At the ML-r2SCAN+rVV10 level, monolayer PtTe2 on VTe2 shows a unrelaxed work of separation of 0.30 J/m².

At the ML-DFT (r2SCAN) level, Mo<sub>3</sub>P on a F-terminated diamond(110) substrate shows an interface energy of -2.90 J/m².

At the ML-r2SCAN+rVV10 with HSE06 band edges level, a Sc<sub>2</sub>C(0001) contact to GaS(0001) (remark: this method failed a lab check) shows an electron barrier of 1.16 eV.

According to ML-DFT (r2SCAN), the (1 0 0) surface of Rb<sub>2</sub>AgBO<sub>3</sub> (space group P2<sub>1</sub>/c) has a surface energy of 0.28 J/m2.

According to ML-DFT (r2SCAN), Sr<sub>4</sub>AgSn (space group P6<sub>3</sub>/mmc) has an energy of formation of -0.39 eV/atom.

According to ML-DFT (r2SCAN), the (1 0 0) surface of MgSb<sub>2</sub> (space group P4<sub>1</sub>2<sub>1</sub>2) has a surface energy of 0.42 J/m2.

At the ML-DFT (r2SCAN) level, TiIrZn<sub>2</sub> (space group I4/mmm) shows a plasma frequency of 4.15 eV.

At the ML-DFT (r2SCAN) level, an amorphous SiO<sub>2</sub>/HfO<sub>2</sub> gate stack with 75% Ta–25% Li oxide dipole layer (remark: a learned potential made the glass; this method failed a lab check; the HfO2 is largely crystalline) shows a threshold shift of -0.488 V.

At the ML-r2SCAN+rVV10 level, a film of NbRu(101) on WS<sub>2</sub>(0001) (remark: this method failed a lab check) shows a work of separation of 1.36 J/m².

According to ML-DFT (r2SCAN), La<sub>6</sub>Si<sub>6</sub>GeAu<sub>2</sub> (space group Pbcn) has a bulk modulus of 78 GPa.

At the ML-r2SCAN+rVV10 with HSE06 band edges level, a TiB<sub>2</sub>(10-12) contact to Sm<sub>2</sub>O<sub>2</sub>S(0001) (remark: this method failed a lab check; 4f levels left out) shows an electron barrier of 0.91 eV.

According to ML-DFT (r2SCAN), GeMn(CN)<sub>3</sub> (space group P2<sub>1</sub>/c) has a hole mass of 2.75 m_e.